| crystal | symmetry | case | theory | ionization energy [eV] |
|---|---|---|---|---|
| LiAsF6·H2O | #74 | (121) slab | ML-DFT-r2SCAN | 9.00 |